Properties predicted by machine learning for known or invented materials (not simulated directly)

[ML-r²SCAN] BaSrZn10 (Pmmm): elastic shear modulus = 32.0 GPa
[ML-r²SCAN] ZnHfRh2 (P4/mmm): elastic shear modulus = 83 GPa
[ML-r²SCAN] ordered Cu3Ge0.5Si0.5 (#225): elastic shear modulus = 55 GPa
[ML-r²SCAN] Zr3Pu2Te (Cmcm): elastic shear modulus = 37.9 GPa
[ML-r²SCAN] BaCa2AgF8 (P-1): elastic shear modulus = 24.1 GPa
[ML-r²SCAN] bismuth tantalate (#121): elastic shear modulus = 36.0 GPa
[ML-r²SCAN] CaTe2 (#205): elastic shear modulus = 11.0 GPa
[ML-r²SCAN] Ni2Ti4P3 (#38): elastic shear modulus = 105 GPa
[ML-r2SCAN+rVV10] CdSHI (#186): elastic shear modulus = 9.4 GPa
[ML-r2SCAN+rVV10] SrCaS2 (R-3m): elastic shear modulus = 39.0 GPa
[ML-r2SCAN+rVV10] Ga3Tl12I4Cl8F9 (#99): elastic shear modulus = 8.7 GPa
[ML-r²SCAN] Re2ThBa3O9 (#2): elastic shear modulus = 60 GPa
[ML-r²SCAN] CuNaTe (#194): elastic shear modulus = 20.9 GPa
[ML-r²SCAN] LuZr9Nb2C6 (Cm): elastic shear modulus = 81 GPa
[ML-r²SCAN] SnCuCaS2 (#129): elastic shear modulus = 27.8 GPa
[ML-r²SCAN] Hf2ScNb8Zn12 (P-31m): elastic shear modulus = 63 GPa